junction between Cd₀.₆₈₇₅Mg₀.₃₁₂₅Te and Zn₀.₃₇₅Cd₀.₆₂₅Te, coherently strained to (110)-oriented CdTe
functional: ML-HSE06 + SOC
remark: this method failed a lab check
VBO (first layer relative to the second layer): -0.27 eV